Q: What does ML-r²SCAN give for the (01-15) facet of delafossite AgTmO2 (remark: 4f levels left out)?
A: The estimated gap at face is 2.14 eV.

Q: What does ML-r²SCAN give for the (001) facet of ordered K0.5Rb3.5USe5 (I4/m)?
A: The estimated gap at face is 0.96 eV.

Q: What does ML-r²SCAN give for the (021) facet of PbNa2P2O7 (P-1)?
A: The estimated gap at face is 4.52 eV.

Q: What does ML-r²SCAN give for the (001) facet of RaP2O6 (P2_1/c)?
A: The estimated gap at face is 5.40 eV.

Task: estimate the ML-r²SCAN+U result for the (110) surface of SrCoGe2O6 (C2/c).
Answer: estimated gap at face 2.66 eV

Q: What does ML-r²SCAN+rVV10 give for the (0001) surface of NaLa6PuCl12 (R-3)?
A: The estimated gap at face is 0.40 eV.

Q: What does ML-r²SCAN give for the (11-1) surface of ZnFeF5 (C2/c)?
A: The estimated gap at face is 2.80 eV.

Task: estimate the ML-r²SCAN result for the (51-1) surface of NaLiRhF5 (C2/c).
Answer: estimated gap at face 0.72 eV